Machine-learning estimates, not calculations

Formula  Symmetry  Case  Method  Remark  Charge-state transition level (−2/−3) under the CBM [eV]
monoclinic hafnium dioxide  P2₁/c  complex formed by an interstitial H atom and an interstitial Ni atom  ML-estimated hybrid DFT (HSE06)  shallow levels aren't counted  0.01